Rough figures, taken from calculations and perturbed at random.

Approximate r2SCAN meta-GGA puts the pairing energy (positive if bound) for F$_{O}^{+1}$ + N$_{O}^{0}$ → (F$_{O}$-N$_{O}$)$^{+1}$ for the N–F complex (N$_{O}$–F$_{O}$) in hexagonal La$_2$O$_3$ (remark: F_O–N_O(+1) is lower with its parts further apart) at about -0.1 eV.
For Ti with O in solid solution (700 K), we find the approximate r2SCAN meta-GGA grain boundary segregation energy for the lowest-energy site to be -0.45 eV.
The entry for the N–N complex (N$_{O}$–N$_{O}$) in zircon-type ZrSiO$_4$ records the approximate r2SCAN meta-GGA (+1/0) level relative to the valence band maximum as 1.60 eV.
Applied to a BiOBr/GeS van der Waals heterostructure, approximate r2SCAN+rVV10 with HSE06 band edges gives the conduction band step from the bottom layer to the top layer as -1.84 eV.
The approximate r2SCAN meta-GGA number for the E(solute at interface) − E(solute in bulk In$_{0.5}$Ga$_{0.5}$As) of Cd in place of Ga or In at the interface of In0.5Ga0.5As on InP(001) (0.72×10¹⁴ per cm²) is about 0.11 eV.
The approximate r2SCAN+rVV10 data give the interface separation energy for F-43m GaSb(110) on C2/m SrBi2O4(100) as 0.69 J m-2.
For the pairing energy (positive if bound) for neutral defects for the vacancy–Si complex (V$_{O}$–Si$_{Hf}$) in monoclinic HfO$_2$, the approximate HSE06 hybrid DFT value is 0.6 eV.
